ML estimates for materials that may not exist:

ML-r2SCAN predicts that Hf<sub>2</sub>MnSiIr<sub>5</sub>Pd (P-4m2) has a predicted energy band gap of 0.00 eV.
ML-r2SCAN+rVV10 predicts that a neutral S vacancy in Al3Si3HgS10 (Cmc21) (S-rich) has a formation enthalpy of 2.02 eV.